Approximate values: calculated results with some random noise added.

The approximate r2SCAN meta-GGA prediction for the diffusion activation energy Q of Va_Rh-mediated Ag_Rh diffusion in rhodium metal is 3.2 eV.
Note on C on N's site next to N on O's site in Si2N2O (Cmc21): complex binding energy for C_N′ + N_O′ ⇌ (C_N–N_O)′′ (isolated defects minus complex) with approximate PBE0 is about -0.49 eV.
Approximate dielectric-dependent hybrid+SOC puts the barrier height for electrons going from β-Al0.25Ga1.75O3 to β-Al1.25Ga0.75O3 for the β-(Al0.125Ga0.875)2O3/β-(Al0.625Ga0.375)2O3 heterojunction grown on β-Al1.5Ga0.5O3(010) at about 1.2 eV.
The approximate r²SCAN (VASP, on a learned potential's structure, cutoff ev: 450, mesh ang: 32) functional places the segregation energy per point defect for the C-doped Cu Σ5(210) grain boundary (interstitial site 2, 2× cell) at -1.3 eV.
In the approximate HSE06 hybrid DFT description of the vacancy–chlorine complex (Va_Mo–Cl_S) in molybdenite (molybdenum disulphide) (#194), the complex binding energy for neutral defects (isolated defects minus complex) is about 2.5 eV.
With exchange and correlation described by approximate r²SCAN with hybrid band edges, the valence band discontinuity (hole barrier) for an a-Sr0.6Hf0.4O1.4 gate dielectric on GaN (remark: a learned potential made the glass) is about 1.07 eV.
When S in place of As or P at the interface of In0.5Al0.5As on InP(001) (1.43×10¹⁴ per cm²) is treated with approximate r2SCAN meta-GGA, the energy of segregation to the interface from within In0.5Al0.5As is -0.05 eV.
In the approximate r²SCAN+rVV10 with HSE06 band edges description of F-43m AlAs(110) on P42/mnm GeO2(110), the barrier height for electrons going from GeO2 to AlAs is about 0.03 eV.
For the change in the band offsets of Al0.5Ga0.5As relative to GaAs of Sc substituting for Al or Ga at the Al0.5Ga0.5As/GaAs(001) interface (incorporated dose: 0.78x10^14 at/cm2), approximate r2SCAN meta-GGA yields 0.0 eV.
For the ZnTe/AlAsSb (81.25% Sb) heterojunction grown on GaSb(110), we find the approximate HSE06+SOC barrier height for holes going from ZnTe to AlAs0.1875Sb0.8125 to be about -0.50 eV.
The E_seg (from bulk Si) for Cl as an interstitial at the interface of Si on Si0.75Ge0.25(001) (0.83×10¹⁴ per cm²) (remark: the alloy is an ordered stand-in), according to approximate r2SCAN meta-GGA, is about -0.1 eV.
[approximate r²SCAN+rVV10 with HSE06 band edges] The barrier height for electrons going from WSe2 to ZrS3 for a vertical ZrS3/WSe2 heterostructure of monolayers is about -1.48 eV.
Note that the approximate r2SCAN meta-GGA formation energy of a vacancy for Va_Nb-mediated Co_Nb diffusion in niobium is 2.6 eV.
The predicted complex binding energy for Te_P^• + Zn_Ga′ ⇌ (Te_P–Zn_Ga)^× (isolated defects minus complex) for the zinc–tellurium complex (Zn_Ga–Te_P) in gallium phosphide, using approximate HSE06 hybrid DFT, is about 0.89 eV.
What does approximate r²SCAN+rVV10 give for the unrelaxed work of separation W_sep of the Ta(111)/antimonene monolayer junction (remark: the sheet didn't stay whole)? 5.1 J m-2.
Entry for Sb in a void of the film (site 2, with 2 Ti and 7 Si as neighbours) at a contact of amorphous Ti0.50Si0.50 on Si, sample 10: approximate r²SCAN (VASP, relaxed, spin orbit: False) E_seg (bulk → site) = -0.26 eV.
This section concerns Cd_Al, Cd_Ga or Cd_In at the In0.5Al0.5As/In0.5Ga0.5As(001) interface (incorporated dose: 0.72x10^14 at/cm2), whose energy of segregation to the interface from within In0.5Al0.5As in approximate r2SCAN meta-GGA is -0.16 eV.
